Machine-learning estimates, not calculations

orthorhombic BiCuS2(001) covered by tetragonal BaNb7O9(001) was studied in ML-estimated r²SCAN+rVV10 (remark: this method failed a lab check: work of separation), where its W_sep equals 1 J/m².

Within ML-estimated r²SCAN+rVV10, orthorhombic LaYO3(110) covered by cubic Pd(110) (remark: this method failed a lab check: work of separation) is found to have a W_sep of 1.6 J/m².

Within ML-estimated r²SCAN+rVV10, Fm-3m Ir(100) on Fd-3m MgCu2(100) is found to have a W_sep of 4.3 J/m².

hexagonal Cr2AlC(0001) covered by hexagonal TaB2(10-11) was studied in ML-estimated r²SCAN+rVV10, where its W_sep equals 4.6 J/m².

cubic Pr2O3(110) covered by orthorhombic Na2PtO2(010) was studied in ML-estimated r²SCAN+rVV10, where its W_sep equals 1.3 J/m².

Within ML-estimated r²SCAN+rVV10, Y(0001) on Pd-ended PdCoO2(0001) (delafossite structure) (remark: this method has passed no lab check, and failed one on pairs that react) is found to have a W_sep of 5 J/m².

Within ML-estimated r²SCAN+rVV10, orthorhombic ZrSi2(021) covered by cubic FeNi3(110) is found to have a W_sep of 4.1 J/m².

Fd-3m Pd13Te3(111) on P63/mmc NbSe2(0001) was studied in ML-estimated r²SCAN+rVV10, where its W_sep equals 1.5 J/m².

cubic Na2O(110) covered by monoclinic Ti8Se3(001) was studied in ML-estimated r²SCAN+rVV10 (remark: this method failed a lab check: work of separation), where its W_sep equals 1.7 J/m².

Within ML-estimated r²SCAN+rVV10, cubic ScPd3(111) covered by cubic ScPt3(100) is found to have a W_sep of 3.5 J/m².

orthorhombic PrScO3(100) covered by TaN(10-11) (P-62m) was studied in ML-estimated r²SCAN+rVV10 (remark: this method failed a lab check: work of separation), where its W_sep equals 2.1 J/m².

Within ML-estimated r²SCAN+rVV10, trigonal GeO2(10-11) covered by cubic MgCu2(111) (remark: this method failed a lab check: work of separation) is found to have a W_sep of 2.6 J/m².